Estimates from a network trained on simulations for possibly hypothetical materials.

Crystal & Symmetry & Method & Result \\
\hline
CoVTcO7 & P213 & ML-r²SCAN+U+rVV10 & largest atomic moment 2.63 μB \\
AgAuZn14 & Amm2 & ML-r2SCAN meta-GGA & interband ε2 (1.5 eV) 45.6 \\